formula  symmetry  functional  electron effective mass [m_e]
BaBi2S4  Pnma  ML-r²SCAN+rVV10  0.44